Machine-learning estimates, not calculations

formula, functional, remark, interfacial work of separation [J m⁻²]
monoclinic Pd₇Se₂(001) deposited on cubic silver chloride (100), ML-estimated r2SCAN+rVV10, this method failed a lab check: work of separation, 1.14
tetragonal germanium dioxide (101) deposited on tetragonal manganese(II) fluoride (110), ML-estimated r2SCAN+rVV10, -, 1.06
rutile iridium oxide (101) deposited on tetragonal K₂HgO₂(110), ML-estimated r2SCAN+rVV10, this method failed a lab check: work of separation, 1.39
hexagonal niobium diboride (10-11) deposited on cubic MgPd(110), ML-estimated r2SCAN+rVV10, -, 2.76
tetragonal tin(100) deposited on cubic YbHg(110), ML-estimated r2SCAN+rVV10, -, 1.72
Pnnm Pd2B(010) on P42/mnm MoO2(001), ML-estimated r2SCAN+rVV10, -, 1.74
cubic cobalt aluminide (111) deposited on rhombohedral germanium telluride (11-20), ML-estimated r2SCAN+rVV10, this method failed a lab check: work of separation, 3.06
C15 LuIr₂(111) deposited on cubic ScPt(110), ML-estimated r2SCAN+rVV10, -, 3.85
tantalum nitride (10-10) (P-62m) deposited on orthorhombic hafnium monosilicide (210), ML-estimated r2SCAN+rVV10, -, 3.43
orthorhombic Ti₃B₄(001) deposited on hexagonal cadmium(10-10), ML-estimated r2SCAN+rVV10, -, 2.35
cubic hafnium nitride (100) deposited on hexagonal tungsten mononitride (10-12), ML-estimated r2SCAN+rVV10, -, 2.99
cubic cobalt monosilicide (110) deposited on pyrite-type palladium diarsenide (110), ML-estimated r2SCAN+rVV10, -, 2.3
orthorhombic aluminum tantalate (010) deposited on cubic indium arsenide (110), ML-estimated r2SCAN+rVV10, -, 0.39
cubic iridium(100) deposited on cubic trimolybdenum silicide (100), ML-estimated r2SCAN+rVV10, -, 5.45
Fm-3m Cu(100) on P6/mmm YCu5(0001), ML-estimated r2SCAN+rVV10, -, 3.44
Pm-3m AuZn(100) on Immm Rb2PtS2(001), ML-estimated r2SCAN+rVV10, this method failed a lab check: work of separation, 0.66
β-Mo₂N(100) deposited on rhombohedral ferric oxide (01-12), ML-estimated r2SCAN+rVV10, this method failed a lab check: work of separation, 1.83
cubic lead telluride (100) deposited on orthorhombic barium germanate (001), ML-estimated r2SCAN+rVV10, -, 0.59
orthorhombic scandium monosilicide (010) deposited on bcc chromium(100), ML-estimated r2SCAN+rVV10, -, 2.31
antiperovskite Ti₃InN(100) deposited on hexagonal sodium peroxide (10-10), ML-estimated r2SCAN+rVV10, this method failed a lab check: work of separation, 4.35
Fd-3m NdPt2(100) on P6/mmm ScB2(11-20), ML-estimated r2SCAN+rVV10, -, 3.65
Fm-3m TaN(100) on P63mc InN(10-10), ML-estimated r2SCAN+rVV10, this method failed a lab check: work of separation, 2.3
ε-Cu₁₅Si₄(100) deposited on cubic MgAu(100), ML-estimated r2SCAN+rVV10, -, 2.44
F-43m ZnS(111)B on Fm-3m Ar(111), ML-estimated r2SCAN+rVV10, -, 0.13
cubic lithium sulfide (111) deposited on rhombohedral indium fluoride (0001), ML-estimated r2SCAN+rVV10, -, 0.88
fcc platinum(110) deposited on tetragonal silver indium sulfide (110), ML-estimated r2SCAN+rVV10, this method failed a lab check: work of separation, 2.17
Pm-3m LuPd(100) on I4/mcm W5Si3(100), ML-estimated r2SCAN+rVV10, -, 3.37
hexagonal tungsten mononitride (10-10) deposited on rhombohedral copper indium oxide (11-20), ML-estimated r2SCAN+rVV10, this method failed a lab check: work of separation, 1
monoclinic indium tantalate (010) deposited on orthorhombic strontium bismuth tantalate (100), ML-estimated r2SCAN+rVV10, -, 1.29
trigonal platinum disulfide (0001) deposited on perovskite SrBiO₃(011), ML-estimated r2SCAN+rVV10, -, 0.38
hexagonal AuSn(0001) deposited on bcc vanadium(100), ML-estimated r2SCAN+rVV10, -, 3.39
antifluorite dirhodium phosphide (110) deposited on cubic V₃Sb(110), ML-estimated r2SCAN+rVV10, -, 4.85